Neural-network predictions for real and hypothetical materials.

When Se-site P in Sb2Se3 (C2/m) is calculated with ML-r²SCAN+rVV10 with HSE06 band edges (remark: further charges may be stable), the charge-state transition level (0/-1) referenced to the VBM is 0.00 eV. When AsP9 (P2_1) is calculated with ML-HSE, the enthalpy of formation is 0.03 eV/atom.